Machine-learning estimates for possibly hypothetical materials.

La4FeIn3 [Pmm2]
functional: ML-DFT-r2SCAN
formation energy: -0.38 eV per atom

Ac$_3$Ni$_2$AlO$_9$ [P$\bar{3}$m1]
functional: ML-r2SCAN+U
formation energy: -2.86 eV per atom

Ca$_2$Sc$_{12}$Se$_7$S$_{14}$ [P$\bar{3}$]
functional: ML-r2SCAN+rVV10
formation energy: -2.10 eV per atom

Ir$_2$Si$_3$ [R$\bar{3}$c]
functional: ML-DFT-r2SCAN
formation energy: -0.42 eV per atom

Cu3NbO4 [I23]
functional: ML-r2SCANh
formation energy: -1.47 eV per atom

Cu4B4Sn7P12Se4 [P1]
functional: ML-DFT-HSE06
formation energy: -0.19 eV per atom

Sc$_8$Zn$_2$SiGeO$_4$ [I4/mmm]
functional: ML-vdW-DF-cx
formation energy: -1.89 eV per atom

GeTeO [P2$_1$/c]
functional: ML-DFT-r2SCAN
formation energy: -0.77 eV per atom